Machine-learning estimates, not calculations

estimated r²SCAN+rVV10 run on RhSi(110) [P2₁3]/Li₃Sb(110) [Fm3̄m] (remark: this method failed a lab check: work of separation) finished: work of separation = 1.6 J/m²
estimated r²SCAN+rVV10 run on Zr₃GeO₈(001) [I4̄2m]/Ba₂ZnSb₂(010) [Ibam] finished: work of separation = 0.79 J/m²
estimated r²SCAN+rVV10 run on SrTl(110) [Pm3̄m]/Ag₂SO₄(001) [Fddd] (remark: this method failed a lab check: work of separation) finished: work of separation = 1.62 J/m²
estimated r²SCAN+rVV10 run on TaAs₂(101̄) [C2/m]/Ni₃Sn₄(001) [C2/m] finished: work of separation = 1.47 J/m²
estimated r²SCAN+rVV10 run on ScNbO₄(010) [P2/c]/CdAs₂O₆(101̄0) [P3̄1m] finished: work of separation = 0.95 J/m²
estimated r²SCAN+rVV10 run on TaS₃(102̄) [P2₁/m]/Mo₃Al₂C(100) [P4₁32] finished: work of separation = 1.65 J/m²
estimated r²SCAN+rVV10 run on Fm-3m ZrB12(100) on I4/mmm Mn2Au(001) finished: work of separation = 4.11 J/m²
estimated r²SCAN+rVV10 run on Zr₃Te(100) [I4̄]/VFeSb(100) [F4̄3m] (remark: this method failed a lab check: work of separation) finished: work of separation = 3.05 J/m²